Learned estimates of DFT results for known or invented materials (not first-principles results)

formula, symmetry, theory, Abbe no.
SnPb2Cl4F8, No. 15, ML-r2SCAN+rVV10 shifted to the HSE06 gap, 17.7
Ba4Ca2AlMo2N17, No. 160, ML-r2SCAN shifted to the HSE06 gap, 10.0
KSr3RuO6, No. 167, ML-r2SCAN shifted to the HSE06 gap, 9.1
Fr2MnGeCl6, Fm-3m, ML-r2SCAN+U+rVV10 shifted to the HSE06 gap, 18.3